crystal	space group	functional	permittivity at 633 nm (ε1)
Sc<sub>2</sub>Rh<sub>3</sub>Si<sub>5</sub>	Ibam	ML-r2SCAN meta-GGA	4.8
Ta2Co3Ga	P63/mmc	ML-r2SCAN meta-GGA	0.3
Sr<sub>2</sub>Rh<sub>4</sub>Ge<sub>3</sub>	I-4m2	ML-r2SCAN meta-GGA	-2.1
Hf<sub>2</sub>Cu<sub>2</sub>Al	P4/mbm	ML-r2SCAN meta-GGA	-0.2
Dy<sub>2</sub>Tl	Pmmn	ML-r2SCAN meta-GGA	-0.5
YScCrTe	R3m	ML-r2SCAN+rVV10	6.4
Ta2V3Ni	R-3m	ML-r2SCAN meta-GGA	-0.7
BaYZn4	P6/mmm	ML-r2SCAN meta-GGA	-2.8
Ir<sub>3</sub>In<sub>2</sub>Sn<sub>2</sub>	C2/m	ML-r2SCAN meta-GGA	-1.4
LaNb<sub>5</sub>	P-6m2	ML-r2SCAN meta-GGA	-8.0
MgRh<sub>4</sub>Si<sub>6</sub>	I-42m	ML-r2SCAN meta-GGA	11.8
Pd7Ge2Te	I4/mmm	ML-r2SCAN meta-GGA	-4.7
Pd<sub>2</sub>Rh<sub>9</sub>Hf<sub>6</sub>	P6/mmm	ML-r2SCAN meta-GGA	2.1
Ru<sub>2</sub>CrGa	P4/mmm	ML-r2SCAN meta-GGA	8.1
Ti<sub>2</sub>ZrC<sub>3</sub>	Pnma	ML-r2SCAN meta-GGA	6.1
SrY<sub>8</sub>Zn<sub>7</sub>Ni<sub>8</sub>Mo<sub>8</sub>	P-6m2	ML-r2SCAN meta-GGA	-1.8